{"compound": "La4N2S3", "space_group": "C2/c, No. 15", "method": "ML-HSE06", "electronic permittivity": 5.99}
{"compound": "Ru2MoV5", "space_group": "I4/mmm, No. 139", "system": "V/Mo site exchange, charge: 0", "method": "ML-r2SCAN", "energy to exchange two nearby atoms [eV]": -0.02}
{"compound": "WCs2O4", "space_group": "Pnma, No. 62", "method": "ML-HSE06", "electronic permittivity": 2.59}
{"compound": "hydrogen in molybdenum at 550 K", "method": "ML-r2SCAN", "free energy of segregation to grain boundaries [eV]": -0.87}
{"compound": "non-crystalline boron strontium oxynitride (Sr/(B+Sr) = 0.06, N/(N+O) = 0.6)", "method": "ML-r²SCAN with HSE06's shift", "remark": "a learned potential made the glass; this method failed a lab check", "estimated Tauc gap [eV]": 4.81}
{"compound": "SnFe2MgF9", "space_group": "C2221, No. 20", "system": "interstitial iron (Fe_i) diffusion, ion charge: 2, path: the easiest", "method": "ML-HSE06 on a learned potential's paths", "migration barrier [eV]": 1.10}
{"compound": "TmNb2Ni3Pt", "space_group": "R3", "method": "ML-r2SCAN", "resistivity at 300 K [μΩ cm]": 91}
{"compound": "LiCa4Tm3Sn8", "space_group": "R-3m", "method": "ML-HSE06", "remark": "4f levels left out", "estimated band gap [eV]": 0.00}